Estimates, from a fitted model

# ML-estimated atomic volume [Å³]; ML-estimated thermal conductivity [W/(m K)]; ML-estimated polycrystalline bulk modulus [GPa]; ML-estimated nanoindentation hardness [GPa]
KZn4As3, 22 1.66 37.8 2.56
DyFe3AsP2O8, 12.8 2.44 102 6.1
H6BaC6N2Cl2O, 13.0 1.56 14.5 1.30
Ho2CdSn2 [P4/mbm], 25 14.0 67 2.97
PCS4, 23 3.45 10.2 1.21
Rb2HgI4, 46 0.424 9.5 0.365
MnSiH12O6F6, 9.3 1.53 27.1 1.25
As2PtO6, 10.5 12.5 171 9.4
ordered BaVTe0.5S4.5, 25 0.92 27.6 1.94
Hf3Au2Ga3, 17.9 10.1 146 4.90
CaLaNdO4, 15.5 1.91 110 5.9
VAgLi2O4 [Pnma], 11.8 1.58 68 3.49
YOsB4, 10.2 17.5 245 22.5
Co4P3H3O15 [C2/c], 10.3 4.27 73 7.4
HoBMoO6, 11.6 3.16 122 6.7
Ce2Sn3Ge6, 23 18.8 72 2.12
BaC3O6 [P2_1/c], 12.9 2.07 36.7 2.75
Sr3PN, 25 2.09 56 3.99
Sr3GeO4F2, 15.1 1.83 87 5.3
K2Mg3C3O9F2, 11.9 2.31 68 3.36
RbEr2Au3Se3S2, 25 0.78 42.8 1.65
Al1.02In1.96Ga1.02P3.96N0.04, 23 7.8 78 6.1
Ga7FeI3, 25 2.03 34.6 2.12
CsNa2H4Br3O2, 20 0.72 15.4 0.57